Estimates for ideal, clean interfaces

Fm-3m Ag(110) on F-43m BeTe(100) / surrogate r2SCAN+rVV10 (remark: this method failed a lab check: work of separation) / work of separation (WoS): 1.15 J m⁻²
Ag (111) covered by Pt (110) / surrogate r2SCAN+rVV10 / work of separation (WoS): 2.93 J m⁻²
ScF3 (110) covered by LaTaO4 (100) / surrogate r2SCAN+rVV10 / work of separation (WoS): 1 J m⁻²
CuSe2 (001) covered by AlTi4N3 (0001) / surrogate r2SCAN+rVV10 / work of separation (WoS): 4.22 J m⁻²